Properties predicted by machine learning for real and hypothetical materials (not calculations).

When the (20-1) surface of Ti8Ir2Ga (C2/m) is calculated with ML-RPBE, the RPBE-calculated sulfur adsorption energy ΔE_S* is -3.20 eV. When the (010) surface of Ba5Pr4Nd6O20 (Pnma) is calculated with an ML model of the study of adsorption in HSE06 (starting from r2SCAN's structures), the HSE06-calculated fluorine adsorption energy ΔE_F is -0.65 eV. When the (001) surface of K2MnS3 (Cmcm) is calculated with ML-RPBE, the RPBE-calculated oxygen adsorption energy ΔE_O* is 1.63 eV. When the (010) surface of Cr5C6 (Cmmm) is calculated with ML-RPBE, the *OH adsorption energy ΔE from RPBE is 0.11 eV.